crystal, theory, remark, interfacial work of separation [J m-2]
fcc aluminum(100)/monoclinic Zn3Mo2O9(001), ML-r2SCAN+rVV10, this method failed a lab check, 1.21
rhombohedral aluminum fluoride (01-12)/orthorhombic barium titanate (010), ML-r2SCAN+rVV10, this method failed a lab check, 1.58
tetragonal Zr3GeO8(001)/monoclinic vanadium pentoxide (001), ML-r2SCAN+rVV10, this method failed a lab check, 0.40
fcc nickel(111)/tetragonal InGaAs2(001) [zincblende (100)], ML-r2SCAN+rVV10, this method failed a lab check, 2.07
trigonal beryllium fluoride (10-10)/cubic germanium(111), ML-r2SCAN+rVV10, this method failed a lab check, 0.72
hexagonal molybdenum diselenide (0001)/cubic zirconia(110), ML-r2SCAN+rVV10, this method failed a lab check, 0.52
cubic neodymium monoselenide (100)/tetragonal magnesium fluoride (100), ML-r2SCAN+rVV10, this method failed a lab check, 0.49
"AlB2-type yttrium disilicide (10-11)/cubic indium phosphide (111)A, lattice match 2", ML-r2SCAN+rVV10, this method failed a lab check, 1.26
cubic potassium chloride (110)/body-centered tetragonal indium(101), ML-r2SCAN+rVV10, this method failed a lab check, 0.35
antifluorite magnesium silicide (111)/tetragonal InGaP2(100) [zincblende (110)], ML-r2SCAN+rVV10, this method failed a lab check, 0.87
monoclinic tantalum pentoxide (100)/cubic lanthanum monoselenide (100), ML-r2SCAN+rVV10, this method failed a lab check, 1.37
Fm-3m NbN(100) on Fddd BaAu2P4(001), ML-r2SCAN+rVV10, this method failed a lab check, 1.45
δ-ZnCl2(010)/defect chalcopyrite zinc indium selenide (100), ML-r2SCAN+rVV10, this method failed a lab check, 0.56
antifluorite diiridium phosphide (110)/cubic strontium titanate (110), ML-r2SCAN+rVV10, this method failed a lab check, 1.36
cubic indium antimonide (100)/hexagonal magnesium(0001), ML-r2SCAN+rVV10, this method failed a lab check, 1.07
tetragonal Y2BiO2(103)/zinc-blende aluminum antimonide (110), ML-r2SCAN+rVV10, this method failed a lab check, 0.89